Formula & Space group & Functional & Estimated VBM–CBM gap [eV] \\
\hline
CuCdAlS$_{3}$ & No. 20 & ML-HSE06 hybrid DFT & 2.41 \\
S$_{10}$H$_{12}$Br$_{2}$N$_{4}$O$_{2}$Zn & No. 2 & ML-HSE06 hybrid DFT & 3.42 \\
SbBrF$_{8}$ & No. 54 & ML-HSE06 hybrid DFT & 5.14 \\
MgRuGe & No. 62 & ML-HSE06 hybrid DFT & 0.00 \\
Sn3GeO4 & Pm & ML-HSE06 hybrid DFT & 1.59 \\
RhPd2Ag & R-3m & ML-HSE06 hybrid DFT & 0.00 \\
K3Bi2PuS6 & C2/m & ML-HSE06 hybrid DFT & 2.72 \\
MgMn$_{2}$Re$_{3}$O$_{9}$ & No. 161 & ML-PBE0 & 2.85 \\
CdIn$_{2}$SiN$_{4}$ & No. 31 & ML-HSE06 hybrid DFT & 1.84 \\
CaCr$_{3}$(BO$_{3}$)$_{4}$ & No. 155 & ML-HSE06 hybrid DFT & 0.00 \\
Rb$_{2}$CuScCl$_{6}$ & No. 225 & ML-HSE06 hybrid DFT & 3.71 \\
KPO4 & Cc & ML-HSE06 hybrid DFT & 6.13 \\
CuTiO$_{3}$ & No. 161 & ML-HSE06 hybrid DFT & 3.09 \\
ZnHfF6 & R-3 & ML-DD-r2SCANH with spin-orbit coupling & 11.26 \\
PdSnGe & No. 216 & ML-HSE06 hybrid DFT & 0.00 \\
Cs$_{2}$PdTeSe & No. 11 & ML-HSE06 hybrid DFT & 1.41 \\